ML estimates

ML-HSE06 run on Ca2 S4 Si1 (P21, No. 4), point defect Ca_{Si} (remark: further charges may be stable) finished: trap level E_t − E_v (+/0) = 0.9 eV
ML-r2SCAN run on Au2 Ge1 In1 La2 Sc2 (P3m1, No. 156) finished: formation enthalpy = -0.8 eV atom⁻¹
ML-r2SCAN run on S1 Zn1(11-26) surface (R3m, No. 160), from the bulk band edges finished: IP = 6.4 eV
ML-r2SCAN+rVV10 with HSE06 band edges run on I4/mmm In(101) on R-3c Al2O3(01-12) (remark: this method failed a lab check) finished: electron barrier height = 3.6 eV